Estimated by a model fitted to DFT

I4/mmm TiGa3(112) on Pnnm PtGe2(010) by surrogate r2SCAN+rVV10 -> W_sep 2.13 J/m^2
Pm-3m PrCd(100) on P6/mmm YSi2(10-11) by surrogate r2SCAN+rVV10 -> W_sep 2.14 J/m^2